Estimates, from a fitted model

The ML-estimated elastic constant C12 of Ba₃N₂ (room temperature) is 13 gigapascals.